Surrogate-model predictions

* zinc-blende SiGe (space group F-43m), nearest-neighbor pair of yttrium replacing a silicon atom and substitutional boron on the germanium sublattice, an ordered alloy: surrogate HSE06 (remark: shallow levels aren't counted) transition level above valence band (0/-1) 0.34 eV
* GeO2 (space group P42/mnm), carbon migration by the interstitial mechanism, rutile, charge -2: surrogate r2SCAN diffusion barrier 1.66 eV
* alpha-GaN, interstitial Be atom paired with the Be_i defect at nearest-neighbour distance: ML-estimated HSE06 (remark: shallow levels aren't counted) transition level above valence band (+2/+1) 3.04 eV
* monoclinic ZrO2, complex of La replacing a Zr atom and a Fe atom at an interstitial site: ML-estimated HSE06 (remark: shallow levels aren't counted) transition level above valence band (+3/+2) 0.35 eV
* HfZrO4, N_i [+1], ordered ferroelectric: ML-estimated r2SCAN migration barrier 1.24 eV
* wurtzite AlN (space group P63mc), nearest-neighbor pair of Si on the Al site and Sb substituting for Al: ML-predicted HSE06 (remark: shallow levels aren't counted) transition level for +3/+1 relative to the VBM 2.95 eV
* 3C-SiC, 1NN complex of the Ag_C substitutional defect with one As atom in place of a host C atom: ML-predicted HSE06 binding energy for E_F pinned at the valence band's top -0.54 eV
* cubic Y2O3 (space group Ia-3), complex of C at an O site and a H interstitial: ML-estimated HSE06 (remark: shallow levels aren't counted) +3/+1 ionization level above the VBM 2.91 eV
* monoclinic HfO2, nearest-neighbour configuration of the C_O substitutional defect and a single Be atom replacing Hf: estimated HSE06 binding energy for all-neutral constituents 6.41 eV
* silicon, interstitial Cu atom adjacent to a single Se atom replacing Si: ML-predicted HSE06 binding energy in the neutral charge state 0.78 eV
* zinc-blende GaAs, O on the As sublattice and P occupying one Ga site side by side: ML-predicted HSE06 binding energy (positive if they attract) (Fermi level at the conduction band's bottom) 1.31 eV
* SnO2 (space group P42/mnm), migration of interstitial Mn, rutile, charge +4: ML-predicted HSE06 migration barrier 0.99 eV
* Al2O3, -1 state of Ta_Al bound to a nearest-neighbour Al vacancy, θ-phase: ML-predicted HSE06 hopping barrier for long-range diffusion 2.73 eV
* bulk 2H-WSe2, F on Se's site next to interstitial H: ML-predicted HSE06 binding energy (positive if they attract) (F_Se(+1) + H_i(+1) → F_Se–H_i(+2)) -0.03 eV
* hexagonal La2O3, Se in interstitial configuration, q = 0: estimated r2SCAN migration barrier 0.88 eV
* quartz (SiO2) (space group P3221), complex of a single N interstitial and Ca substituting for Si at nearest-neighbour separation: ML-HSE06 defect-pair binding energy for Ca_Si(-1) + N_i(0) → Ca_Si–N_i(-1) 3.08 eV
* h-BN, N-on-B antisite defect adjacent to a vanadium interstitial defect: estimated HSE06 (remark: shallow levels aren't counted) transition level above valence band (+1/0) 4.04 eV
* bixbyite In2O3, complex of Li at an In site and Zr on the In site: ML-HSE06 (remark: shallow levels aren't counted) transition level above valence band (+1/0) 0.61 eV
* β-Ga2O3, 1NN complex of one Ge atom in place of a host Ga atom with the Ga interstitial: estimated HSE06 binding energy (positive if they attract) (Ge_Ga(+1) + Ga_i(+1) + 2 e⁻ → Ge_Ga–Ga_i(0)) 0.22 eV
* GaP (space group F-43m), Si migration by the vacancy mechanism, zinc-blende, on Ga's site, paired with a vacancy of Ga, charge -2: ML-HSE06 migration barrier 2.66 eV
* MgO (space group Fm-3m), Ba_Mg-Cl_O pair: estimated HSE06 pair binding energy for a Fermi level at the conduction band's bottom 0.29 eV
* diamond-cubic Ge (space group Fd-3m), Pd-on-Ge substitution next to the Al_Ge substitutional defect: ML-predicted HSE06 (remark: shallow levels aren't counted) transition level above valence band (-1/-2) 0.75 eV
* tetragonal SrTiO3, F_O with a neighbouring V_O carrying total charge +3: ML-estimated r2SCAN migration enthalpy 0.67 eV
* litharge-type SnO, Fe on Sn's site next to interstitial Co: surrogate HSE06 E_B (neutral) 0.28 eV